Surrogate-model predictions for materials that may not exist (not first-principles results)

When monoclinic intermetallic Sr₂Pt₂Ti [C2/c] is calculated with ML-r2SCAN, the bulk modulus is 66 GPa. When W (111)/1L ZrSe₂ is calculated with ML-r2SCAN+rVV10 with HSE06 band edges (remark: this method failed a lab check), the electron barrier is 0.34 eV. When crystalline HfZrN₂ on top of a-HfSiO₄, interfacial oxygen 7 nm⁻² is calculated with ML-r2SCAN (remark: a learned potential made the glass), the unrelaxed work of separation is 3.22 J/m². When the (1 1 0) surface of orthorhombic niobium platinum silicide (Nb₃₆PtSi₂₃) [Pmm2] is calculated with ML-r2SCAN, the surface energy is 2.31 J/m². We ran ML-HSE06 on rhombohedral PaSiBr [R-3m] and found that its estimated band gap is 0.05 eV. We ran ML-r2SCAN on tetragonal intermetallic Ho₂RhZn₈ [P4/mmm] and found that its bulk modulus is 90 GPa. We ran ML-PBEsol on NbMg8 [R-3c] and found that its resistivity at 300 K is 23.2 μΩ cm. We ran ML-PBEsol on triclinic Na₂Y₂B₂TeO₁₀ [P-1] and found that its energy of formation is -2.46 eV per atom. When orthorhombic intermetallic MgCa₅ [Pmmn] is calculated with ML-r2SCAN, the energy of formation is 0.02 eV per atom. We ran ML-r2SCAN+rVV10 on a-Si₀.₅₇Zr₀.₁₆La₀.₁₄Y₀.₁₃O₁.₄₂₇N₀.₂₉₂ (remark: a learned potential made the glass) and found that its density is 4.05 g/cm³. We ran ML-HSE06 with spin-orbit coupling where it matters, averaged at 300 K, over all directions on monoclinic ScHf(CN₂)₂N [P2₁/m] and found that its mean hole mass in HSE06 is 1.09 mₑ. We ran ML-r2SCAN+rVV10 on amorphous 35.7Ta₂O₅–45ZnO–19.4Bi₂O₃ (mol%) (remark: a learned potential made the glass) and found that its formation energy is -2.37 eV/atom. We ran an ML model of the study of adsorption in HSE06 (starting from r2SCAN's structures) on the (1 1 -1) surface of monoclinic gallium boride (Ga₂B) [P2] and found that its adsorption energy of O by HSE06 is -0.65 eV. When amorphous Ag64Te36 is calculated with ML-r2SCAN with HSE06's shift (remark: a learned potential made the glass; this method failed a lab check), the estimated Tauc gap is 1.11 eV. When orthorhombic La₂YHf₃Ag₃S₁₂(1 1 0) [Imma] (from the bulk band edges) is calculated with ML-HSE06, the ionization potential is 6.04 eV. We ran ML-r2SCAN on trigonal intermetallic MgAu₆Zn₂ [P-3m1] and found that its bulk modulus is 126 GPa.